Surrogate-model predictions

Crystal & Method & Remark & Result \\
\hline
V$_{2}$C(010) grown on PtAl(110) & ML-r2SCAN+rVV10 & - & work of separation per unit area 3.9 J m-2 \\
LaPb$_{3}$(111) grown on PrMg$_{2}$(111) & ML-r2SCAN+rVV10 & - & work of separation per unit area 1.6 J m-2 \\
MgRh$_{2}$O$_{4}$(100) grown on Cu$_{2}$HgSiTe$_{4}$(001) & ML-r2SCAN+rVV10 & - & work of separation per unit area 1.5 J m-2 \\
YPt$_{3}$(111) grown on BaNb$_{4}$O$_{6}$(001) & ML-r2SCAN+rVV10 & - & work of separation per unit area 1.8 J m-2 \\
Sc$_{3}$InN(110) grown on tetragonal HfO$_{2}$(100) & ML-r2SCAN+rVV10 & this method failed a lab check: work of separation & work of separation per unit area 2.1 J m-2 \\
AlB2-type YSi$_{2}$(10$\bar{1}$0) grown on HfRu(100) & ML-r2SCAN+rVV10 & - & work of separation per unit area 4.4 J m-2 \\
TiAlN$_{2}$(110) [rock salt (100)] grown on SrTiN$_{2}$(001) & ML-r2SCAN+rVV10 & this method failed a lab check: work of separation & work of separation per unit area 1.2 J m-2 \\
Cu(001) coating on MoC(10$\bar{1}$1) & ML-r2SCAN+rVV10 & this method has passed no lab check, and failed one on pairs that react & interface separation energy 3.2 J m-2 \\